Output of a DFT surrogate

With ML-r²SCAN+rVV10 with HSE06 band edges, we obtain for the ML phosphorene/iridium oxide (110) interface (remark: this method failed a lab check) a Schottky barrier Φn of 0.30 eV. Calculations on orthorhombic KNiUTe3 in Cmcm, orthorhombic with ML-r²SCAN+rVV10 (remark: without LO-TO splitting) yield a maximum zone-center phonon frequency (no LO-TO splitting) of 192 cm-1. Calculations on cubic Ba2AuP in Fm-3m, cubic with ML-r2SCAN yield an incompressibility of 41.1 GPa. With ML-PBE0, we obtain for cubic Lu3La5O12 in Ia-3d, cubic a static dielectric constant κ of 17.1. With ML-r²SCAN with HSE06's shift, we obtain for amorphous Y0.53Si0.37La0.1O0.84N0.56 (remark: a learned potential made the glass; this method failed a lab check) an estimated band gap energy by the Tauc method of 3.97 eV. Calculations on amorphous In2O3–TiO2–SnO2 (31.6 mol% In2O3, 47.4 mol% TiO2, 21.1 mol% SnO2) with ML-r²SCAN+rVV10 (remark: a learned potential made the glass) yield a density of 5.88 g/cm^3. Calculations on the Sn_Bi defect in gamma-Bi2WO6 (in the growth that favours it most) with ML-r²SCAN with HSE06 band edges (remark: further charges may be stable) yield a formation energy for EF in the middle of the band gap of 0.98 eV. Calculations on trigonal Hf6C2N3 in P-31m, trigonal with ML-r2SCAN yield a shear modulus of 148 GPa. With ML-r²SCAN+rVV10, we obtain for the V_Ag^× defect in tetragonal AgIn2PSe2 in I-4m2, tetragonal (Ag-rich) an energy of formation of 0.56 eV. Calculations on amorphous Ta0.56Mg0.44O1.53N0.21 with ML-r2SCAN (remark: a learned potential made the glass) yield a dielectric constant κ (static) of 16.9. With ML-r²SCAN with HSE06 band edges, we obtain for the V_S defect in orthorhombic KMgCd3S13 in Pmn2_1, orthorhombic (in the growth that favours it most) (remark: further charges may be stable) a formation energy for EF in the middle of the band gap of 0.34 eV. Calculations on a tin selenide (010) (Cmcm)/hexagonal molybdenum disulfide (0001) heterostructure with ML-r²SCAN+rVV10 with HSE06 band edges yield a band offset VBM(SnSe) − VBM(MoS2) of 1.02 eV. With ML-r2SCAN, we obtain for the V_Pb^× defect in monoclinic Ni3AuPb4 in P2_1/m, monoclinic (Pb-rich) an energy of formation of 1.29 eV. Calculations on Ba2HfSe4 in I213 with ML-r2SCAN yield a static dielectric constant κ of 17.8. Calculations on ScNb2MnTe8 in R3m with ML-r²SCAN+rVV10 yield an incompressibility of 32.0 GPa. With ML-HSE06+SOC, we obtain for a SiGe (Ge content 28.125%)/Si0.71875Ge0.25Sn0.03125 heterostructure on a (001) Si0.75Ge0.25 substrate (remark: this method failed a lab check) a band offset VBM(Si0.71875Ge0.28125) − VBM(Si0.71875Ge0.25Sn0.03125) of -0.08 eV.